Surrogate-model predictions

At the ML-r2SCAN meta-GGA level, tetragonal Al3NiMn2 (P4/mmm, #123) shows a stiffness coefficient c66 of 95 GPa.

At the ML-r2SCAN meta-GGA level, orthorhombic CuScZrSbO2 (Cmm2, #35) shows a reflectance dip wavelength of 623 nm.

At the ML-r2SCAN meta-GGA level, tetragonal BeMgO2 (I-42d, #122) shows a highest electromechanical coupling constant K² (thickness mode) of 3.8 %.

According to ML-r2SCAN meta-GGA, cubic GaMoTi2 (Fm-3m, #225) has a bare Drude plasma energy of 4.0 eV.

According to ML-r2SCAN meta-GGA, tetragonal Mg5CuIr2 (I4/mmm, #139) has a stiffness coefficient c66 of 64 GPa.

According to ML-HSE06 hybrid DFT, CsRb2ZnB2H6N15 (P21/c) has an estimated Eg^dir of 5.2 eV.

At the ML-r2SCAN+rVV10 shifted to the HSE06 gap level, FrHfSe2F (P21/m) shows an ideal PCE at 0.5 μm absorber thickness (direct transitions only) of 11 %.

At the ML-HSE06 hybrid DFT level, monoclinic InLiTeSe (Cm, #8) shows a normal-incidence reflectivity from ε∞ of 0.17.

At the ML-r2SCAN meta-GGA level, orthorhombic BiNb3 (Pmmn, #59) shows a Pugh's ratio B/G of 2.6.

At the ML-r2SCAN+rVV10 level, monoclinic Sn4KS8 (C2/m, #12) shows an ε1 at 633 nm of 5.

According to ML-r2SCAN+rVV10 shifted to the HSE06 gap, triclinic Li10H2F4O2S (P-1, #2) has an optical birefringence (λ → ∞) of 0.05.

At the ML-r2SCAN meta-GGA level, monoclinic Mn2SrBC (Cm, #8) shows a magnetisation μ0M of 0.00 T.

At the ML-r2SCAN with HSE06 band edges level, a Te interstitial in tetragonal ordered BeSe0.2Te0.8 (I-4m2, #119) (under the most favorable growth conditions for the defect) (remark: further charges may be stable) shows an energy of formation for net charge +2 with the electron chemical potential at the VBM of 3.5 eV.

According to ML-r2SCAN meta-GGA, hexagonal ZnCuZr (P-6m2, #187) has a reflectivity (450 nm) of 58 %.

At the ML-r2SCAN meta-GGA level, Ba6AuZn2 (C2/m) shows a ρλ product along the best axis of 26 ×10⁻¹⁶ Ω m².

At the ML-r2SCAN meta-GGA level, orthorhombic ordered ZrW1.5Mo0.5 (Imma, #74) shows a color coordinate L* of 82.